iridium (No. 225), dilute limit of Ag doping by ML-r²SCAN -> E$_{sol}$ relative to the pure solute element 1.6 eV